Calculated results with some random noise added

approximate HSE06 hybrid DFT predicts that P on N's site next to interstitial N in wurtzite GaN (P63mc) (remark: P_N–N_i(+3) has rearranged away from the named sites) has an ε(3+/+) − Ev of 1.44 eV.